Every entry in this file is a machine-learned estimate of what the listed functional would return, not a calculated or measured result. Some random noise has been added.

This section concerns a defect pair in 3C-SiC with interstitial Hf next to Nb at an interstitial site (remark: all defects neutral), whose defect-pair binding energy in surrogate HSE06 is 3.1 eV.
Density functional theory with surrogate HSE06 puts the association energy (energy released on pairing, with all species neutral) for a complex of one Cl atom in place of a host Se atom and B at an interstitial site at nearest-neighbour separation in ZnSe at 1.2 eV.
For the association energy (energy released on pairing, with all species neutral) of Na at an interstitial site with P at a site normally held by N as its nearest neighbour in bulk hexagonal BN, surrogate HSE06 yields about 0.89 eV.
Checked the surrogate HSE06 complex binding energy (sum of the two neutral formation energies minus that of the neutral pair) for the Ni-on-Si substitution paired with an extra Na atom between lattice sites at nearest-neighbour distance in Si (Fd-3m) and got about 1.3 eV.
Density functional theory with surrogate HSE06 puts the pairwise binding energy for the nearest-neighbour pair of the Pd-on-Ge substitution and the Sb_Ge substitutional defect in germanium (remark: all defects neutral) at about 1.4 eV.
Surrogate HSE06 | the nearest-neighbour pair of substitutional As on the O site and an extra C atom between lattice sites in Cu2O (Pn-3m) | neutral-pair binding energy (positive when the pair is more stable than its separate neutral parts) | 0.5 eV
For the segregation energy (minimum dopant energy over interface sites minus its energy within the semiconductor) for the Au_i defect at an interface site in the TiSi/Ge(111) stack (remark: an idealized interface), the surrogate r2SCAN value is -2.90 eV.
As for a complex of Li at an interstitial site and C on a host lattice site at nearest-neighbour separation in Si, the pair stabilization energy (energy saved by combining two neutral defects into a neutral complex) with surrogate HSE06 comes out at about 0.4 eV.
